Properties predicted by machine learning for materials that may not exist

Formula	Space group	Method	Remark	Predicted band gap [eV]
Dy2MgS4	Fd-3m	ML-DFT-HSE06	4f levels left out	2.74
Mn3O16Pd8Ru	Pbcn	ML-DFT-HSE06	-	0.87
Mg3O6Te	Pna2_1	ML-DFT-HSE06	-	5.03
F3NiRb	Pm-3m	ML-DFT-HSE06	-	6.25
MgSe4Si2	Fd-3m	ML-DFT-HSE06	-	1.31
Zr3NbTe8	R-3m	ML-DFT-HSE06	-	0.00
Cl4InMnNa	P2_1/m	ML-DFT-HSE06	-	4.18
Al3FO4	Cmcm	ML-DFT-HSE06	-	7.17
Sc3Co2Sn5F25	Pbcm	ML-DFT-HSE06	-	4.05
Ra5FeN5	C2/m	ML-DFT-HSE06	-	0.00
BaF6In	P2/c	ML-DFT-HSE06	-	2.51
Bi16O48ScSr7	P-31m	ML-DFT-HSE06	-	0.00
Er3S6Sm	P2_1/m	ML-DFT-HSE06	4f levels left out	1.77
AgGaS4Zn2	I-42m	an ML model of an optimally tuned hybrid with spin-orbit coupling	-	3.17
Ga2Se4Yb	Cccm	ML-DFT-HSE06	-	1.78
As3Ca3La	R-3	ML-DFT-HSE06	-	1.67